# ML estimates (not simulated directly)

compound; symmetry; system; theory; remark; result
amorphous Ga₅Si₇Sb₂₅Se₆₃; -; -; ML-HSE06; a learned potential made the glass; predicted gap without tail states 2.09 eV
GaSb(100) with a ScZn overlayer; -; -; ML-r2SCAN; -; interface energy -0.17 J/m²
tetragonal ZrSiP; P4/nmm, tetragonal; (001) face; ML-r2SCAN; -; surface energy 0.94 J/m²
rhombohedral Bi₂Se₃(0001)/orthorhombic Sb₂Se₃(100) heterointerface; -; -; ML-r2SCAN+rVV10 with HSE06 band edges; -; valence offset (film less substrate) -0.35 eV
monoclinic Sr₃PtZn₃; C2/m, monoclinic; (20-1) face; ML-r2SCAN; -; surface energy 0.47 J/m²
Zr(0001)/baddeleyite-type ZrO₂(001) interface; -; -; ML-r2SCAN+rVV10 with HSE06 band edges; -; electron barrier 0.85 eV
Sr gate on a-HfSiO₄; -; -; ML-r2SCAN; a learned potential made the glass; unrelaxed work of separation 2.68 J/m²
B3 BeTe(110)/rhombohedral Bi₂Te₂Se(0001) heterointerface, fit 2; -; -; ML-r2SCAN+rVV10 with HSE06 band edges; -; valence offset (film less substrate) -0.17 eV